# Neural-network predictions (not calculations)

compound; space group; case; theory; remark; result
hexagonal TcSi2; P6_222, hexagonal; -; ML-r²SCAN; -; mean linear thermal expansion at 300 K 7.1 ppm/K
rhombohedral germanium telluride (11-20)/tin selenide (010) (Cmcm) heterostructure; -; -; ML-r²SCAN+rVV10 with HSE06 band edges; -; valence offset (film less substrate) -0.02 eV
monoclinic Sr2YUS6; P2_1/c, monoclinic; -; ML-HSE; -; predicted band gap 2.66 eV
CaSbO2I; Cmcm; -; ML-r²SCAN; -; hole mass 1.32 m_e
orthorhombic Rb3Y2Br9; Fdd2, orthorhombic; -; ML-r²SCAN and r²SCAN+rVV10; -; electronic permittivity 2.92
europium on a diamond (110) substrate; -; -; ML-r²SCAN; -; interface energy 3.36 J/m²
trigonal Ba4B2S6O25; P-3, trigonal; -; ML-r²SCAN+U; -; bulk modulus 45.0 GPa
lanthanum monosilicide on an aluminum phosphide (001) substrate; -; -; ML-r²SCAN; -; interface energy -0.13 J/m²
ruthenium (0001) in contact with orthorhombic perovskite-type lanthanum indate (001); -; -; ML-r²SCAN+rVV10 with HSE06 band edges; -; electron barrier 1.49 eV
MgP2; I4122; O on P's site, in the growth that favours it most; ML-r²SCAN with HSE06 band edges; further charges may be stable; formation energy with Fermi level in mid gap 3.39 eV
yttrium dihydride on an InGaP2 (001) substrate; -; -; ML-r²SCAN; -; interface energy -0.71 J/m²
rhombohedral Ir4Y3(0001) surface; R-3m, rhombohedral; -; ML-r²SCAN; -; work function 2.83 eV
P4mm BaTiO3(210) on P4/mbm Nb3Si2(100); -; -; ML-r²SCAN+rVV10; this method failed a lab check; work of separation 2.23 J/m²
rhombohedral CaN2 (calcium diazenide); R-3m, rhombohedral; -; ML-r²SCAN; -; predicted band gap 0.00 eV
orthorhombic Zr4W3Re5; Amm2, orthorhombic; W(i) migration, path: the easiest; ML-r²SCAN on a learned potential's paths; -; migration barrier 0.86 eV
hexagonal TiRh2Fe6; P6/mmm, hexagonal; -; ML-r²SCAN; -; plasma frequency 4.02 eV
IrGa on a hafnium silicate substrate, interfacial oxygen 2 nm⁻²; -; -; ML-r²SCAN; a learned potential made the glass; unrelaxed work of separation 1.28 J/m²
LiTa5Os4; C2/m; (001) surface; ML-r²SCAN; -; work function 3.86 eV
hexagonal CaGaAsO; P6_3mc, hexagonal; -; ML-r²SCAN; -; energy of formation -1.78 eV per atom
trigonal CrMo2(0001) surface; P-3m1, trigonal; -; ML-r²SCAN; -; work function 3.94 eV
monoclinic Y6Sc4Zn5Rh5C30; C2, monoclinic; -; ML-r²SCAN; without LO-TO splitting; top optical phonon 1898 cm⁻¹
CuZn (110) in contact with X2 oxyorthosilicate-type yttrium orthosilicate (001); -; -; ML-r²SCAN+rVV10 with HSE06 band edges; -; electron barrier 3.22 eV
C49-TiSi2 on a H-terminated diamond (110) substrate; -; -; ML-r²SCAN; -; interface energy 0.71 J/m²
monoclinic Y6C2O3N(0 0 1) surface; C2/m, monoclinic; -; ML-r²SCAN; -; surface energy 1.44 J/m²